Estimates from a network trained on simulations for real and hypothetical materials

Task: estimate the ML-r²SCAN result for B2 Os2 Sr1(0001) surface [P-31m].
Answer: E_vac − E_F 2.3 eV

Task: estimate the ML-r²SCAN result for Co1 Hf4 Mn3 Ta4(11-20) surface [P63/m].
Answer: specific surface energy 2.4 J m-2

Q: What does ML-r²SCAN give for the Ni host with Ca solute at T = 400 K?
A: The free energy of solute segregation to grain boundaries is -1.7 eV.

Task: estimate the ML-r2SCAN+rVV10 result for the (001) surface of LiMnCl4 [P21/c].
Answer: specific surface energy 0.2 J m-2

Task: estimate the ML-HSE06 result for Br_O in Mo4 O15 Y2 [P21/c] (remark: further charges may be stable).
Answer: (1+/0) thermodynamic transition level above the valence band edge 3.6 eV

Task: estimate the ML-HSE06 result for BaSiBi [P63/mmc].
Answer: estimated band gap 0.0 eV

Task: estimate the ML-r²SCAN result for Au4 Mg1 Sn12 [Immm].
Answer: estimated band gap 0.0 eV

Task: estimate the ML-r²SCAN result for Li2UMo2O10 [P-1].
Answer: clamped-ion dielectric permittivity ε(∞) 3.3

Q: What does ML-HSE06 give for Ca3 Ga3 N5 [P42/mnm]?
A: The estimated band gap is 2.6 eV.

Q: What does ML-r²SCAN give for Sr3Au/ZrO2, with 2 O/nm² at the interface (remark: a learned potential made the glass)?
A: The unrelaxed work of separation is 3.0 J m-2.

Q: What does ML-r2SCAN and r2SCAN+rVV10 give for B1 K3 S3 [P21/c]?
A: The clamped-ion dielectric permittivity ε(∞) is 3.2.

Task: estimate the ML-r2SCAN+U and HSE06 result for Cl2 Co2 O5 Sr3 [Imm2].
Answer: static k value 20